Q: What does ML-DFT (r2SCAN) give for monoclinic Al2 As7 In7 P2 (Cm, no. 8)?
A: The static dielectric constant ε0 is 13.5.

Task: estimate the ML-r²SCAN and r²SCAN+rVV10 result for tetragonal K5 Se2 Te1 (I4/m, no. 87).
Answer: static dielectric constant ε0 7.7

Task: estimate the ML-DFT (r2SCAN) result for Ca3P6O6Sb8 (P-3).
Answer: static dielectric constant ε0 22.6

Q: What does ML-r²SCAN and r²SCAN+rVV10 give for cubic Cl6 Cs2 Se1 (Fm3̄m, no. 225)?
A: The static dielectric constant ε0 is 6.26.

Q: What does ML-r²SCAN and r²SCAN+rVV10 give for rhombohedral Ga2 Mg35 S10 Se21 Te7 (R3̄, no. 148)?
A: The static dielectric constant ε0 is 14.4.

Q: What does ML-r²SCAN+rVV10 and HSE06 give for monoclinic O20 Sb4 Sr11 Y2 (C2/m, no. 12)?
A: The static dielectric constant ε0 is 16.6.

Task: estimate the ML-r²SCAN and r²SCAN+rVV10 result for trigonal Ba3 S1 Se2 (P3̄m1, no. 164).
Answer: static dielectric constant ε0 12.0

Task: estimate the ML-DFT (r2SCAN) result for orthorhombic Ga8 Mg3 O14 Rh4 Se7 (Pmn2₁, no. 31).
Answer: static dielectric constant ε0 10.6

Task: estimate the ML-r²SCAN and r²SCAN+rVV10 result for rhombohedral Ho1 K1 Te2 (R3̄m, no. 166).
Answer: static dielectric constant ε0 11.6

Q: What does ML-r²SCAN, with HSE06's ε∞ give for orthorhombic La1 Mo1 O3 (Pnma, no. 62)?
A: The static dielectric constant ε0 is 19.8.

Q: What does ML-DFT (r2SCAN) give for triclinic Bi3 Nb1 O7 (P1̄, no. 2)?
A: The static dielectric constant ε0 is 81.

Task: estimate the ML-DFT (r2SCAN) result for trigonal La1 Nb1 O6 Ti1 (P3̄1c, no. 163).
Answer: static dielectric constant ε0 40.8